At the ML model of the study of a defect (r²SCAN, against HSE06's band edges) level, an Al interstitial in monoclinic Ga4SiO8 [C2/m, No. 12] (remark: further charges may be stable) shows a defect formation energy at mid-gap under the most favorable growth conditions of 0.6 eV. At the ML-r²SCAN level, tetragonal ZnAs2O4 (zinc metaarsenite) [P4_2/mbc, No. 135] shows an ion-clamped dielectric constant of 3.9.